Properties predicted by machine learning (not calculations)

Task: estimate the ML-DFT-r2SCAN result for Co$_5$Ga$_4$MoSc$_3$Ti in R$\bar{3}$m.
Answer: S-wave velocity V$_S$ 3.02 km/s

Q: What does ML-r²SCAN+U give for CaMn(SbO4)2 in P-3?
A: The S-wave velocity V$_S$ is 2.71 km/s.